# Approximate values from a learned model for real and hypothetical materials (not first-principles results)

crystal	space group	theory	reflectance (450 nm) [%]
Sr$_{2}$PtSn$_{6}$	Amm2	ML-r²SCAN	50.9
Zr$_{4}$CP	I4$_{1}$md	ML-r²SCAN	43.0
Nb$_{3}$MnRu$_{4}$	Pmmm	ML-r²SCAN	59.4
In3Te4Au3S4	Fd-3m	ML-r²SCAN	32.7
TiV$_{2}$Al	Imm2	ML-r²SCAN	54.3
V$_{2}$Ru$_{5}$Ge	Pbam	ML-r²SCAN	66.7
Pd$_{8}$Au$_{2}$Ir	P4/mbm	ML-r²SCAN	63.6
LaAg$_{4}$Au$_{2}$	Cmmm	ML-r²SCAN	53.5
La$_{2}$Zn$_{3}$Al$_{9}$	Cmcm	ML-r²SCAN	68.2
Sc$_{4}$PtIn$_{3}$	P4/mmm	ML-r²SCAN	46.3
Ti$_{5}$ON$_{3}$	R3m	ML-r²SCAN	54.4
BaCoPtBi$_{2}$	P2$_{1}$/m	ML-r²SCAN+rVV10	41.1
CaInSn	Cmcm	ML-r²SCAN	64.2
Sc6Mn2InAg16Pd8	P4/mmm	ML-r²SCAN	50.5
Hf$_{3}$Cu$_{2}$	P4/mbm	ML-r²SCAN	46.3
Sc$_{6}$Rh$_{2}$Al	Immm	ML-r²SCAN	48.9
Fe$_{2}$Ag$_{3}$B	P$\bar{3}$m1	ML-r²SCAN	53.0
Fe2Pt2B	P4/mbm	ML-r²SCAN	53.0
MoTc$_{2}$Si	P4$_{2}$/mmc	ML-r²SCAN	58.4
ZnCu3Ni44Au4	Pmmn	ML-r²SCAN	62.8
Sc$_{2}$PdP	Amm2	ML-r²SCAN	45.8
Ca$_{2}$Pt$_{3}$As$_{4}$	Ibam	ML-r²SCAN	41.0
Y$_{5}$Ni$_{2}$O	I4/mcm	ML-r²SCAN	48.8
CoMn$_{2}$InN	P4/mmm	ML-r²SCAN	44.0
ZnNi4Cu	F-43m	ML-r²SCAN	56.8
LaGa$_{5}$Cu$_{3}$Ag$_{3}$	Cm	ML-r²SCAN	62.2
Y$_{3}$Ti$_{2}$In$_{3}$FeAg$_{6}$	P4/mbm	ML-r²SCAN	48.6
Sr$_{2}$BeP	Amm2	ML-r²SCAN+rVV10	27.8
LaIr4Zn6	P-6m2	ML-r²SCAN	59.1
Y6Ni5Sn	Cmmm	ML-r²SCAN	43.1
Sc$_{2}$Ag$_{3}$Ni$_{2}$	C2/m	ML-r²SCAN	52.1
SrCu5In2	Immm	ML-r²SCAN	57.0